Estimates, from a fitted model

# ML-estimated electrical resistivity [μΩ cm]; ML-estimated formation energy [eV/atom]; ML-estimated total thermal conductivity [W/mK]; ML-estimated Debye temperature [K]
Rb₃Co₂Ni₇ 54 0.06 16.3 198
TaCoPd 31 -0.29 27.7 342
Li₅Sn 68 -0.36 12.3 335
Dy₀.₉₇Tm₀.₀₃Bi 36 -1.05 10.7 188
ZnFeAsF 1300 -1.11 2.88 306
Zr₃SiC₂ 36 -1.01 27.8 595
YHoC 90 -0.51 9.8 281
HfZn2Cu 27 -0.29 29.9 314
CrAs₀.₁Sb₀.₉ (P6₃/mmc) 90 -0.07 7.6 323
CaAu₃Si 40 -0.53 19.7 187
LaAl₃Pd 28 -0.74 29.3 364
Li5Ca3O 11 -0.68 70 342
Mn2CeAs2 (P4/nmm) 380 -0.87 3.47 270
NdTa6Ge6 110 -0.47 8.4 367
NbNiS₂ 250 -0.98 4.16 359
NdNiAsO 1400 -1.95 3.27 278
GdAl₁.₁₉Si₀.₈₁ 62 -0.66 15.1 377
LuRe 36 -0.15 25.6 224
CePd2Ge 120 -0.87 7.7 202
TbZn2In 25 -0.48 30.9 280
TaFeCoSi 140 -0.47 7.3 399
Ir₂Al₈Se (P4₂/mnm) 140 -0.65 5.8 375
GdAl₃Ag 26 -0.43 31.1 349
RbEu(CoAs)₄ 100 -0.54 9.4 236